* Ba3Ca19Pd2Pt11 (space group Pm-3m, cubic): ML-DFT-r2SCAN ε2 at 2 eV excluding the intraband (Drude) term 12.4
* La4PrY3In7 (space group I41/acd): ML-DFT-r2SCAN ε2 at 2 eV excluding the intraband (Drude) term 22.4
* PrYCo4P4 (space group P4/nmm): ML-DFT-r2SCAN ε2 at 2 eV excluding the intraband (Drude) term 13.9
* ScRhV (space group P-62m): ML-DFT-r2SCAN ε2 at 2 eV excluding the intraband (Drude) term 22.6
* ZrNiAuAl (space group P-3m1): ML-DFT-r2SCAN ε2 at 2 eV excluding the intraband (Drude) term 16.7
* B3Nb2Sb (space group Cmmm, orthorhombic): ML-DFT-r2SCAN ε2 at 2 eV excluding the intraband (Drude) term 22.9
* Zn3Si10Sb2Ru5 (space group P-3m1): ML-DFT-r2SCAN ε2 at 2 eV excluding the intraband (Drude) term 14.4
* Ru2Ti2Zn3 (space group R-3m, rhombohedral): ML-DFT-r2SCAN ε2 at 2 eV excluding the intraband (Drude) term 24.4
* Bi2Sr (space group I4/mmm, tetragonal): ML-DFT-r2SCAN ε2 at 2 eV excluding the intraband (Drude) term 8.3
* Ta12Tc2Ge6Mo (space group I-4): ML-DFT-r2SCAN ε2 at 2 eV excluding the intraband (Drude) term 25.9
* InSbZn3 (space group P2_1/m, monoclinic): ML-DFT-r2SCAN ε2 at 2 eV excluding the intraband (Drude) term 35.8
* ScPd5Mg2 (space group I4/mmm): ML-DFT-r2SCAN ε2 at 2 eV excluding the intraband (Drude) term 22.4
* CuLaPS (space group P4/nmm, tetragonal): ML-DFT-r2SCAN ε2 at 2 eV excluding the intraband (Drude) term 6.25
* Hf5PAl6 (space group C2/m): ML-DFT-r2SCAN ε2 at 2 eV excluding the intraband (Drude) term 21.7
* Hf6Mg3Ni2Rh (space group Ibam, orthorhombic): ML-DFT-r2SCAN ε2 at 2 eV excluding the intraband (Drude) term 20.0
* P2SiZn (space group R3m, rhombohedral): ML-DFT-r2SCAN ε2 at 2 eV excluding the intraband (Drude) term 2.43
* Ag4Cu6Sr (space group P-6m2, hexagonal): ML-DFT-r2SCAN ε2 at 2 eV excluding the intraband (Drude) term 7.2
* CuMg4Sn (space group C2/c, monoclinic): ML-DFT-r2SCAN ε2 at 2 eV excluding the intraband (Drude) term 26.6
* AlRh2Y2 (space group Cmce, orthorhombic): ML-DFT-r2SCAN ε2 at 2 eV excluding the intraband (Drude) term 13.9
* Al4CuPt3Y2 (space group P-4m2, tetragonal): ML-DFT-r2SCAN ε2 at 2 eV excluding the intraband (Drude) term 10.2
* LaNiGa2 (space group R-3m): ML-DFT-r2SCAN ε2 at 2 eV excluding the intraband (Drude) term 13.1
* Er2Ga5Pd6Pt9 (space group R-3m, rhombohedral): ML-DFT-r2SCAN ε2 at 2 eV excluding the intraband (Drude) term 21.3
* Ca2Pd3Ti4Ge (space group P-4m2): ML-DFT-r2SCAN ε2 at 2 eV excluding the intraband (Drude) term 16.5
* Sc6In5Ga (space group Immm): ML-DFT-r2SCAN ε2 at 2 eV excluding the intraband (Drude) term 19.4